Estimated by a model fitted to DFT

estimated r²SCAN+rVV10 predicts that the tetragonal NbPd$_3$(112)/hexagonal Hf(10-10) interface has an ideal work of separation of 4.24 J/m².
estimated r²SCAN+rVV10 predicts that the rhombohedral Al$_2$O$_3$(01-12)/orthorhombic CsCuO(100) interface has an ideal work of separation of 1.02 J/m².